Estimates, from a fitted model

# ML-estimated total thermal conductivity [W/(m K)]; ML-estimated highest zone-center phonon frequency [cm⁻¹]; ML-estimated shear modulus [GPa]; ML-estimated Debye temperature θ_D [kelvin]; ML-estimated bulk modulus K [gigapascals]
KGdW1.7Mo0.3O8 [C2/c] is 2.79, 930, 34.6, 310, 100
Cu3NbS3.76Se0.24 is 3.37, 430, 25.7, 290, 44
Ag9InTe6 is 0.248, 180, 13.0, 140, 47
CoAgSe0.2S1.8 is 1.60, 390, 30.0, 270, 80
Lu0.5Yb1.5Si2O7 is 4.16, 1000, 67, 470, 150
CsRb5Te3 is 0.94, 93, 5.2, 110, 12
Tb2O2TiN2 is 3.45, 760, 87, 440, 170
LiDySe1.25Te0.75 is 1.53, 250, 23.8, 220, 41
Hf0.82Pd0.18CoSb is 4.42, 260, 68, 320, 140
EuCd4P6Sn2 is 1.93, 340, 28.5, 240, 65
CaMgGeO4 is 3.68, 800, 49.9, 530, 100
SbP0.97As0.03H2F10 [P21/c] is 0.82, 1700, 7.1, 200, 12
Sr0.9Ba0.1Cl2 is 1.36, 210, 14.5, 240, 34
Al4Ge3O12 is 8.3, 990, 73, 620, 130
GaSnSe3 is 1.20, 290, 15.8, 190, 33
Hg0.92Be0.08S is 0.73, 460, 16.3, 160, 55
Ge0.9Li0.1 [Fd-3m] is 16.3, 340, 37.2, 320, 61
ZnSiN2Tm0.016Lu0.004O0.03 is 12.5, 960, 110, 700, 200
Cs2Ge2O5 is 1.68, 900, 16.4, 230, 34
Rh0.9Ag0.1S1.95 is 4.77, 430, 40.5, 320, 110
KS2 is 1.28, 520, 7.9, 210, 16
Ca1.008Mg0.984Fe0.005Mn0.0009Hf0.0021C2O6 is 5.7, 1500, 47.1, 580, 100
Ca2La2O5 is 2.05, 590, 56, 410, 110
Sc0.1Yb1.9Si2O7 is 4.49, 1000, 67, 490, 150